Surrogate-model predictions

surrogate r2SCAN+rVV10 gives C2/c Pd₅B₂ (100) deposited on Fm-3m K₂Te (111) (remark: this method failed a lab check: work of separation) a work of separation of 0.9 J m-2.
surrogate r2SCAN+rVV10 predicts that Fm-3m NdTe (100) deposited on I4/mmm Gd₂BiO₂ (001) has a work of separation of 1.7 J m-2.
surrogate r2SCAN+rVV10 predicts that Pm-3m ThRh₃ (100) deposited on I4₁/amd ZrSiO₄ (110) (remark: this method failed a lab check: work of separation) has a work of separation of 1.1 J m-2.
surrogate r2SCAN+rVV10 gives Pm-3m LuMg (110) deposited on I4/mcm Nb₅Si₃ (100) a work of separation of 2.9 J m-2.
surrogate r2SCAN+rVV10 predicts that Fd-3m LiZn (100) deposited on R-3m RbSmO₂ (0001) (remark: this method failed a lab check: work of separation) has a work of separation of 0.3 J m-2.
surrogate r2SCAN+rVV10 gives Pm-3m TbHg (100) deposited on C2/m NbAs₂ (001) a work of separation of 3.5 J m-2.
surrogate r2SCAN+rVV10 gives R-3m CuAlO₂ (01-12) deposited on R-3m CuCrO₂ (01-12) a work of separation of 2.4 J m-2.
surrogate r2SCAN+rVV10 predicts that Im-3m Mo(100) on P63/mmc GaSe(0001) (remark: this method failed a lab check: work of separation) has a work of separation of 1.7 J m-2.